Estimates for ideal, clean interfaces

ML-predicted r2SCAN+rVV10 gives δ-NbN(100)/LaSe(100) a work of interfacial separation of 1.25 J m⁻².
ML-predicted r2SCAN+rVV10 predicts that the interface between CuAu(101) and O-terminated PtCoO2(0001) (remark: this method has passed no lab check, and failed one on pairs that react) has a work of separation (WoS) of 2.64 J m⁻².
ML-predicted r2SCAN+rVV10 predicts that PtSn(10-11)/hexagonal Co(10-10) has a work of interfacial separation of 3.06 J m⁻².
ML-predicted r2SCAN+rVV10 gives P-6m2 WC(10-10) on P6/mmm TaB2(10-11) a work of interfacial separation of 3.64 J m⁻².
ML-predicted r2SCAN+rVV10 predicts that PbSe(110)/Y3TaO7(100) has a work of interfacial separation of 0.77 J m⁻².
ML-predicted r2SCAN+rVV10 gives Pa-3 PtAs2(100) on Fm-3m MgO(100) a work of interfacial separation of 0.56 J m⁻².
ML-predicted r2SCAN+rVV10 gives V3Ge(110)/FePt(101) a work of interfacial separation of 4.37 J m⁻².
ML-predicted r2SCAN+rVV10 predicts that the interface between Ti(0001) and Ni2Si(210) (remark: this method has passed no lab check, and failed one on pairs that react) has a work of separation (WoS) of 4.65 J m⁻².
ML-predicted r2SCAN+rVV10 predicts that Li(111)/LaOCl(001) (remark: this method failed a lab check: work of separation) has a work of interfacial separation of 0.38 J m⁻².
ML-predicted r2SCAN+rVV10 predicts that MgCl2(0001)/PrCuS2(001) has a work of interfacial separation of 0.21 J m⁻².
ML-predicted r2SCAN+rVV10 predicts that P21/m MoTe2(001) on Fm-3m Na2Se(111) (remark: this method failed a lab check: work of separation) has a work of interfacial separation of 0.27 J m⁻².
ML-predicted r2SCAN+rVV10 predicts that CaCN2(11-20)/AlGaAs2(100) [zincblende (110)] has a work of interfacial separation of 1.17 J m⁻².
ML-predicted r2SCAN+rVV10 gives Ti3AlN(110)/Pb2OClF(010) (remark: this method failed a lab check: work of separation) a work of interfacial separation of 1.4 J m⁻².
ML-predicted r2SCAN+rVV10 gives PrMg2(100)/CsBr(110) (remark: this method failed a lab check: work of separation) a work of interfacial separation of 0.51 J m⁻².
ML-predicted r2SCAN+rVV10 gives AuZn(111)/YIr2(111) a work of interfacial separation of 3.39 J m⁻².
ML-predicted r2SCAN+rVV10 gives P42/mnm MoO2(001) on I-42d SiO2(001) (remark: this method failed a lab check: work of separation) a work of interfacial separation of 3.45 J m⁻².
ML-predicted r2SCAN+rVV10 gives rhombohedral Al2O3(0001)/ZnO(10-10) a work of interfacial separation of 1.71 J m⁻².
ML-predicted r2SCAN+rVV10 gives P-3m1 Ni2In3(10-10) on Pmc21 AlInN2(110) [wurtzite (10-10)] (remark: this method failed a lab check: work of separation) a work of interfacial separation of 1.94 J m⁻².
ML-predicted r2SCAN+rVV10 predicts that LaSF(001)/PbI2(0001) has a work of interfacial separation of 0.24 J m⁻².
ML-predicted r2SCAN+rVV10 gives TiRe(111)/TiTc(111) a work of interfacial separation of 8.31 J m⁻².
ML-predicted r2SCAN+rVV10 gives Ta2Si(101)/PtS(101) (remark: this method failed a lab check: work of separation) a work of interfacial separation of 2.84 J m⁻².
ML-predicted r2SCAN+rVV10 predicts that Gd2BiO2(001)/MnSb(10-10) has a work of interfacial separation of 1.88 J m⁻².
ML-predicted r2SCAN+rVV10 predicts that P4/mbm Hf3Ge2(100) on P63mc CdSe(10-10) (remark: this method failed a lab check: work of separation) has a work of interfacial separation of 2.03 J m⁻².
ML-predicted r2SCAN+rVV10 gives NbRu(101)/NbO(100) a work of interfacial separation of 4.62 J m⁻².
ML-predicted r2SCAN+rVV10 gives Fm-3m Rh(111) on Pnma Ca3SiO(001) (remark: this method failed a lab check: work of separation) a work of interfacial separation of 2.14 J m⁻².
ML-predicted r2SCAN+rVV10 gives Ru(0001)/CoSi2(110) a work of interfacial separation of 4.68 J m⁻².
ML-predicted r2SCAN+rVV10 predicts that Nb2AlC(10-10)/MgF2(100) (remark: this method failed a lab check: work of separation) has a work of interfacial separation of 0.65 J m⁻².
ML-predicted r2SCAN+rVV10 predicts that Pm-3m LaB6(111) on P63/mmc V2GaC(0001) has a work of interfacial separation of 4.02 J m⁻².
ML-predicted r2SCAN+rVV10 gives YB2(11-20)/BaNbO3(100) a work of interfacial separation of 2.08 J m⁻².
ML-predicted r2SCAN+rVV10 gives Ni2Si(001)/Mo(110) a work of interfacial separation of 4.89 J m⁻².
ML-predicted r2SCAN+rVV10 gives P63/mmc K3Bi(10-10) on P-62m NaO(0001) a work of interfacial separation of 0.56 J m⁻².
ML-predicted r2SCAN+rVV10 predicts that ZnGa2Se4(100)/Bi2SiO5(100) has a work of interfacial separation of 0.83 J m⁻².